Estimates for ideal, clean interfaces

potassium hexachloroplatinate (111) on top of potassium antimonide (0001) by ML-predicted r²SCAN+rVV10 -> W<sub>sep</sub> 0.6 J m⁻²
praseodymium dihydride (111) on top of iron(100) by ML-predicted r²SCAN+rVV10 -> W<sub>sep</sub> 2.65 J m⁻²
titanium monoboride (001) on top of AgIn<sub>5</sub>Se<sub>8</sub>(001) by ML-predicted r²SCAN+rVV10 (remark: this method failed a lab check: work of separation) -> W<sub>sep</sub> 2.54 J m⁻²
Ce(111) on BaO-ended BaZrO3(001) (cubic perovskite structure) by ML-predicted r²SCAN+rVV10 (remark: this method failed a lab check: a work of adhesion's change between two substrates) -> W<sub>sep</sub> 1.19 J m⁻²